Task: estimate the ML-PBE0 result for NaSbTi$_{2}$O$_{6}$ (P2$_{1}$/m).
Answer: optical dielectric constant 4.63

Q: What does ML-r2SCAN and r2SCAN+rVV10 give for InSbSe (C2/m)?
A: The optical dielectric constant is 9.0.

Q: What does ML-r2SCAN+rVV10 and PBEsol+U give for AgBi2SbS5 (Cmc21)?
A: The optical dielectric constant is 13.9.

Task: estimate the ML-r²SCAN result for Cs$_{6}$Te$_{2}$Se (Immm).
Answer: optical dielectric constant calculated with r2SCAN 3.50

Q: What does ML-HSE06, on the structure from r2SCAN+U give for GaNi2O6 (Cm)?
A: The ε$_{∞}$ (HSE06) is 6.94.

Q: What does ML-r²SCAN give for ZrSn$_{2}$Se$_{4}$ (Pbam)?
A: The optical dielectric constant calculated with r2SCAN is 9.9.

Q: What does ML-r²SCAN give for Sn2GeO6 (P321)?
A: The optical dielectric constant is 4.19.

Task: estimate the ML-HSE06 result for Mg$_{3}$PN (R-3c).
Answer: optical dielectric constant 7.53

Q: What does ML-r²SCAN give for K$_{21}$Na$_{3}$P$_{8}$ (I222)?
A: The optical dielectric constant is 5.56.

Q: What does ML-HSEsol give for Na$_{2}$Sn$_{4}$SeI$_{8}$ (I4/m)?
A: The optical dielectric constant is 6.06.

Task: estimate the ML-r²SCAN result for Sr$_{2}$As$_{2}$O$_{7}$ (C2/c).
Answer: optical dielectric constant calculated with r2SCAN 2.86

Task: estimate the ML-r²SCAN result for K$_{2}$AsPPd (Cmcm).
Answer: optical dielectric constant 7.93

Q: What does ML-r²SCAN give for Ca$_{2}$BiAlS$_{5}$ (Cmc2$_{1}$)?
A: The optical dielectric constant is 6.33.

Task: estimate the ML-HSE06 result for TiAg$_{3}$Sb$_{12}$AsO$_{24}$ (I23).
Answer: optical dielectric constant 4.90

Task: estimate the ML-HSE06 result for YScPa$_{2}$O$_{8}$ (P-42m).
Answer: optical dielectric constant 4.76

Task: estimate the ML-HSE06 result for Th$_{9}$Sc$_{6}$Ge$_{2}$HN$_{21}$ (F222).
Answer: optical dielectric constant 7.50

Task: estimate the ML-r2SCAN+U result for AgCoO$_{2}$ (R-3m).
Answer: optical dielectric constant 8.8

Q: What does ML-r²SCAN give for ZnCrO$_{4}$ (C2/m)?
A: The optical dielectric constant is 4.17.

Task: estimate the ML-HSE06 result for CoSc$_{2}$F$_{9}$ (C2/m).
Answer: optical dielectric constant 2.30

Task: estimate the ML-r²SCAN result for LaOF (R-3m).
Answer: optical dielectric constant 3.44

Task: estimate the ML-r2SCAN+U and PBEsol+U result for CaNi$_{2}$Fe(VO$_{4}$)$_{3}$ (Imma).
Answer: optical dielectric constant 5.49

Q: What does ML-r²SCAN give for FrCsTlF3 (Cmcm)?
A: The optical dielectric constant is 2.75.

Q: What does ML-r2SCAN+U and HSE06 give for Mg3Cd2Ga2S8 (I-4m2)?
A: The optical dielectric constant is 4.55.

Task: estimate the ML-r²SCAN result for Ga$_{15}$RhON$_{15}$ (P-1).
Answer: optical dielectric constant 6.28

Task: estimate the ML-r²SCAN result for ZnCdHf$_{2}$P$_{4}$ (I-4).
Answer: optical dielectric constant calculated with r2SCAN 10.2

Task: estimate the ML-r²SCAN result for Ba$_{3}$In$_{4}$As$_{5}$P (P31m).
Answer: optical dielectric constant calculated with r2SCAN 10.9

Task: estimate the ML-r²SCAN result for Na$_{2}$ZrAgAuSe$_{3}$S (P-1).
Answer: optical dielectric constant calculated with r2SCAN 7.14

Q: What does ML-HSE06 give for In3AlP4 (P-43m)?
A: The optical dielectric constant is 8.6.

Q: What does ML-r²SCAN give for NaSbTe2 (P-43m)?
A: The optical dielectric constant calculated with r2SCAN is 16.8.

Task: estimate the ML-r2SCANh result for HfTa7O20 (P1).
Answer: optical dielectric constant 4.99

Task: estimate the ML-r2SCANh result for Zn$_{2}$ZrO$_{4}$ (C2/m).
Answer: optical dielectric constant 3.77

Task: estimate the ML-r2SCAN and r2SCAN+rVV10 result for Lu(OH)2Cl (P21/m).
Answer: optical dielectric constant 3.37